Properties predicted by machine learning for possibly hypothetical materials.

formula; theory; remark; unrelaxed work of separation [J/m²]
amorphous ZrO₂/crystalline WSc interface, with 4.5 O/nm² at the interface; ML-DFT (r2SCAN); a learned potential made the glass; 4.42
amorphous HfO₂/Al₃Ru interface; ML-DFT (r2SCAN); a learned potential made the glass; 2.07
amorphous ZrO₂/W interface; ML-DFT (r2SCAN); a learned potential made the glass; 3.20
amorphous ZrO₂/crystalline Rh₃Ru interface; ML-DFT (r2SCAN); a learned potential made the glass; 1.48